Approximate values from a learned model for possibly hypothetical materials

Nb(110)–HfGeO$_{4}$(001) interface
functional: ML-r²SCAN+rVV10
remark: this method failed a lab check
work of separation: 2.74 J/m²